ML estimates for known or invented materials (not calculations)

an orthorhombic PbZrO₃(001)/tetragonal SrWO₄(112) stack was studied in ML-r²SCAN+rVV10 with HSE06 band edges, where its VBO (PbZrO₃ relative to SrWO₄) equals 2.12 eV.
Within ML-r²SCAN+rVV10 with HSE06 band edges, an anti-Ruddlesden–Popper Ca₄Bi₂O(001)/trigonal GeO₂(101̄1) stack is found to have a VBO (Ca₄Bi₂O relative to GeO₂) of 5.01 eV.
a cubic SrF₂(111)/monoclinic VS₄(111̄) stack was studied in ML-r²SCAN+rVV10 with HSE06 band edges, where its VBO (SrF₂ relative to VS₄) equals -4.10 eV.
Within ML-r²SCAN+rVV10 with HSE06 band edges, a cubic CeO₂(110)/tetragonal HfO₂(001) stack is found to have a VBO (CeO₂ relative to HfO₂) of 0.38 eV.
Within ML-r²SCAN+rVV10 with HSE06 band edges, a monoclinic V₂O₅(001)/hexagonal PbI₂(0001) [4H polytype] stack is found to have a VBO (V₂O₅ relative to PbI₂) of -2.47 eV.
an orthorhombic CaNb₂O₄(100)/tetragonal BiOI(001) stack was studied in ML-r²SCAN+rVV10 with HSE06 band edges, where its VBO (CaNb₂O₄ relative to BiOI) equals 2.33 eV.
a tetragonal AgLaOS(001)/cubic SiC₂N₄(110) stack, lattice match 2 was studied in ML-r²SCAN+rVV10 with HSE06 band edges, where its VBO (AgLaOS relative to SiC₂N₄) equals 2.08 eV.
an orthorhombic SrBi₂Ta₂O₉(100)/cubic SiC₂N₄(100) stack was studied in ML-r²SCAN+rVV10 with HSE06 band edges, where its VBO (SrBi₂Ta₂O₉ relative to SiC₂N₄) equals -0.78 eV.
a monoclinic ZrS₃(001)/cubic Mg₃NF₃(100) stack was studied in ML-r²SCAN+rVV10 with HSE06 band edges, where its VBO (ZrS₃ relative to Mg₃NF₃) equals -0.36 eV.
a hexagonal MoS₂(0001)/cubic Si(111) stack was studied in ML-r²SCAN+rVV10 with HSE06 band edges, where its VBO (MoS₂ relative to Si) equals -0.08 eV.
an anti-Ruddlesden–Popper Ca₄Bi₂O(001)/cubic Cu₃NbSe₄(100) stack was studied in ML-r²SCAN+rVV10 with HSE06 band edges, where its VBO (Ca₄Bi₂O relative to Cu₃NbSe₄) equals 2.07 eV.
Within ML-r²SCAN+rVV10 with HSE06 band edges, a rhombohedral NaRhO₂(0001)/rhombohedral RbDyO₂(0001) stack (remark: 4f levels left out) is found to have a VBO (NaRhO₂ relative to RbDyO₂) of 1.17 eV.
a cubic CeO₂(110)/monoclinic Al₂O₃(100) stack was studied in ML-r²SCAN+rVV10 with HSE06 band edges, where its VBO (CeO₂ relative to Al₂O₃) equals -0.14 eV.
Pm-3m CsBr(110) on P63/m Ca5P3O12F(0001) was studied in ML-r²SCAN+rVV10 with HSE06 band edges, where its VBO (CsBr relative to Ca₅P₃O₁₂F) equals 0.95 eV.
Within ML-r²SCAN+rVV10 with HSE06 band edges, a C-type Lu₂O₃(110)/Al₇Te₁₀(011̄2) (R32) stack is found to have a VBO (Lu₂O₃ relative to Al₇Te₁₀) of -2.43 eV.
P-3m1 BaMg2Bi2(10-11) on Fm-3m HfO2(110) was studied in ML-r²SCAN+rVV10 with HSE06 band edges, where its VBO (BaMg₂Bi₂ relative to HfO₂) equals 4.34 eV.
Within ML-r²SCAN+rVV10 with HSE06 band edges, a B1 NaI(100)/palmierite-type Ba₃V₂O₈(0001) stack is found to have a VBO (NaI relative to Ba₃V₂O₈) of 1.42 eV.
R-3m CuRhO2(11-20) on P42/mnm MgF2(110) was studied in ML-r²SCAN+rVV10 with HSE06 band edges, where its VBO (CuRhO₂ relative to MgF₂) equals 5.08 eV.
a tetragonal Pb₂ZrTiO₆(110) [perovskite (100)]/M'-GdTaO₄(001) stack was studied in ML-r²SCAN+rVV10 with HSE06 band edges (remark: 4f levels left out), where its VBO (Pb₂ZrTiO₆ relative to GdTaO₄) equals 1.54 eV.
Within ML-r²SCAN+rVV10 with HSE06 band edges, a tetragonal Bi₂O₂Se(101)/tetragonal ZrO₂(001) stack, lattice match 2 is found to have a VBO (Bi₂O₂Se relative to ZrO₂) of 3.53 eV.
a cubic SrTe(100)/orthorhombic LaYO₃(110) stack was studied in ML-r²SCAN+rVV10 with HSE06 band edges, where its VBO (SrTe relative to LaYO₃) equals 2.03 eV.
Within ML-r²SCAN+rVV10 with HSE06 band edges, R-3c ZnCO3(10-14) on I-42d CuAlS2(110) is found to have a VBO (ZnCO₃ relative to CuAlS₂) of -2.80 eV.
a pyrochlore Gd₂Sn₂O₇(110)/tetragonal CuInSe₂(101) stack was studied in ML-r²SCAN+rVV10 with HSE06 band edges (remark: 4f levels left out), where its VBO (Gd₂Sn₂O₇ relative to CuInSe₂) equals -2.32 eV.
Within ML-r²SCAN+rVV10 with HSE06 band edges, a cubic NaCl(100)/orthorhombic InI(010) stack is found to have a VBO (NaCl relative to InI) of -3.10 eV.